Estimated by a model fitted to DFT

[estimated r²SCAN+rVV10] film of tetragonal MnIr (110) on rhombohedral CdCN2 (01-12) (remark: this method failed a lab check: work of separation): work of separation = 1.5 J/m²
[estimated r²SCAN+rVV10] film of monoclinic NbAs2 (001) on trigonal Ti6O (10-10): work of separation = 4.5 J/m²
[estimated r²SCAN+rVV10] film of cubic Li2Te (111) on hexagonal CaIn2P2 (10-12): work of separation = 0.6 J/m²
[estimated r²SCAN+rVV10] film of monoclinic TaSe3 (001) on cubic TiIr3 (111): work of separation = 2.2 J/m²
[estimated r²SCAN+rVV10] Pm-3m NdCd(110) on R-3m B13C2(0001): work of separation = 3 J/m²
[estimated r²SCAN+rVV10] R-3c LaCuO3(11-20) on F-43m AlSb(110) (remark: this method failed a lab check: work of separation): work of separation = 2.2 J/m²
[estimated r²SCAN+rVV10] film of cubic V3Ge (110) on hexagonal HfB2 (0001): work of separation = 6.4 J/m²
[estimated r²SCAN+rVV10] film of rhombohedral KLaO2 (0001) on orthorhombic AgCu2PS4 (010): work of separation = 0.3 J/m²
[estimated r²SCAN+rVV10] Rh (001) on a SnO2-terminated BaSnO3 (001) (cubic perovskite type) substrate (remark: this method failed a lab check: a work of adhesion's change between two substrates): work of separation = 2.3 J/m²
[estimated r²SCAN+rVV10] film of WC-type MoP (10-11) on hexagonal ZnO (0001)A (remark: this method failed a lab check: work of separation): work of separation = 2.3 J/m²
[estimated r²SCAN+rVV10] P4/mmm CoPt(100) on Cmcm LaRh(111): work of separation = 3.5 J/m²
[estimated r²SCAN+rVV10] Y(0001) on Ni2Si(100) (Co2Si structure) (remark: this method has passed no lab check, and failed one on pairs that react): work of separation = 3.6 J/m²